Machine-learning estimates, not calculations

film of Pd2Si(10-10) (P-62m) on TaB2(0001) (P6/mmm) by estimated r²SCAN+rVV10 => interface separation energy 4.09 J/m²
Cu(001)/molybdite-type MoO3(100) stack by estimated r²SCAN+rVV10 (remark: this method failed a lab check: a work of adhesion's change between two substrates) => work of interfacial separation per unit area 1.13 J/m²
film of GaN(100) (F-43m) on BiF3(010) (Pnma) by estimated r²SCAN+rVV10 => interface separation energy 2.69 J/m²
film of SnF4(001) (I4/mmm) on AlGaAs2(100) (P-4m2) [zincblende (110)] by estimated r²SCAN+rVV10 => interface separation energy 1.15 J/m²
Fd-3m ScNi2(111) on Fm-3m HfC(100) by estimated r²SCAN+rVV10 => interface separation energy 2.98 J/m²
film of Zr3Si(110) (P4_2/n) on SnO(001) (P4/nmm) by estimated r²SCAN+rVV10 (remark: this method failed a lab check: work of separation) => interface separation energy 2.14 J/m²
film of Ge2Sb2Te5(0001) (P-3m1) on SrO(100) (Fm-3m) by estimated r²SCAN+rVV10 => interface separation energy 0.36 J/m²
film of Pd(100) (Fm-3m) on K2PtS2(011) (Immm) by estimated r²SCAN+rVV10 (remark: this method failed a lab check: work of separation) => interface separation energy 1.21 J/m²
film of YB2(10-11) (P6/mmm) on Nd2O3(0001) (P-3m1) by estimated r²SCAN+rVV10 (remark: this method failed a lab check: work of separation) => interface separation energy 1.53 J/m²
Fm-3m Na2Se(111) on P-3m1 La2O2Se(0001) by estimated r²SCAN+rVV10 => interface separation energy 0.36 J/m²
P6222 NbGe2(10-11) on P4/mmm MnPt(110) by estimated r²SCAN+rVV10 => interface separation energy 2.98 J/m²
Pm-3m YB6(111) on Fd-3m Fe3O4(111) by estimated r²SCAN+rVV10 => interface separation energy 2.73 J/m²